Machine-learning estimates, not calculations

[estimated HSE06] alpha-aluminum(III) oxide (space group R-3c), Si_Al–Cu_i pair (remark: shallow levels aren't counted): (+2/0) thermodynamic transition level below the conduction band edge = 2.23 eV
[estimated HSE06] monoclinic hafnium(IV) oxide, complex formed by magnesium incorporated on the hafnium sublattice and interstitial vanadium (remark: shallow levels aren't counted): (0/-1) thermodynamic transition level below the conduction band edge = 1.83 eV
[estimated HSE06] h-boron nitride, Mg_B–Mo_B pair (remark: shallow levels aren't counted): (+1/0) thermodynamic transition level below the conduction band edge = 3.42 eV